Values estimated by a neural network for materials that may not exist (not calculations)

When monoclinic Ag1 F6 Mg1 Pd1 in C2/c is calculated with ML-HSE06, the electronic permittivity is 3.3. When amorphous Sr66As26Ta8 oxynitride with 12% N is calculated with ML-r²SCAN (remark: a learned potential made the glass), the formation energy is -2.6 eV/atom.